Rough figures, taken from calculations and perturbed at random

Calculations on a vacancy on the O site beside Mg at a Zn site in InGaZnO4 [P2/m] (an ordered alloy) with approximate HSE06 yield a pair binding energy (Mg_Zn(0) + v_O(+2) → Mg_Zn–v_O(+2)) of -0.33 eV.
With approximate HSE06, we obtain for B on C's site next to B on Si's site in 3C-SiC a binding energy with the Fermi level at mid-gap of 0.85 eV.
With approximate HSE06, we obtain for one Cl atom in place of a host O atom in the first coordination shell of F on the O sublattice in α-Al2O3 a binding energy for Cl_O(+1) + F_O(+1) → Cl_O–F_O(+2) of -0.69 eV.